A machine-learned model estimated all of the following values to approximate the stated functional; they are not calculations or measurements. Some random noise has been added.

Property: interstitial-to-cluster binding energy; system: the defect in diamond-cubic Ge made by adding one boron atom in an interstitial position to a vacant site bordered by four Bi in substitutional positions (remark: all defects neutral); ML-predicted hybrid DFT (HSE06) value: about 1.78 eV.
For a system consisting of a Sn dopant on a Ga site paired with a Br dopant on an O site in beta-Ga2O3, the ML-predicted hybrid DFT (HSE06) binding energy Eb for neutral defects (positive if bound) is -0.2 eV.
The ML-predicted r2SCAN+rVV10 data give the work of separation after relaxation for the TiN(001)/Ti-terminated 312 MAX-structured Ti3AlC2(0001) boundary decorated with a sheet density of 2.1e14 hydrogen atoms per cm² (remark: this method has passed no lab check, and failed one on pairs that react) as 2.59 J/m2.
Question: For the Cu<sub>Ge</sub>–Cr<sub>i</sub> pair in Ge, what is the E<sub>bind</sub> (positive = bound) for neutral pair from neutral constituents in ML-predicted hybrid DFT (HSE06)? Answer: 1.63 eV.
Q: What is the ML-predicted hybrid DFT (HSE06) pairing energy for neutral defects (positive if bound) for a pair made of a substitutional vanadium impurity at the germanium site and a substitutional cobalt impurity at the germanium site in rutile GeO2 (P4_2/mnm)? A: 3.3 eV.
The ML-predicted hybrid DFT (HSE06) number for the Eb for neutral defects (positive means attraction) of substitutional O on the Ge site next to substitutional Se on the Ge site in zincblende GeSi (F-43m, ordered alloy) is 1.2 eV.
ML-predicted r2SCAN+rVV10 | an overlayer of CuZn(110) on FeSi-structured CoSi(110) with 9.2 atoms of oxygen per square nanometre at the buried interface (remark: this method has passed no lab check, and failed one on pairs that react) | relaxed interfacial work of separation | 1.73 J/m2
If you need the bulk-to-interface transfer energy (dopant energy at the best interface site minus that in the semiconductor) for one chlorine atom in an interstitial position at the interface that Si(001) forms with Ga0.9Al0.1O1.5 (remark: an idealized interface; a learned potential made the glass), ML-predicted DFT (r2SCAN) gives -4.3 eV.
Within the ML-predicted r2SCAN+rVV10 approximation, the interfacial work of separation (both surfaces relaxed, impurity retained by the one that binds it more strongly) for the NiAl(110)/CrB-structured VB(101) boundary decorated with 11.8 atoms of oxygen per square nanometre (remark: this method has passed no lab check, and failed one on pairs that react) takes the value about 1.1 J/m2.
